Calculated results with some random noise added

We ran approximate HSE06 on a pair made of a substitutional C impurity at the O site and a substitutional In impurity at the Hf site in monoclinic hafnium(IV) oxide [P2₁/c, no. 14] (remark: the host may rearrange around C_O–In_Hf(+2)) and found that its (3+/2+) CTL above the VBM is 2.78 eV.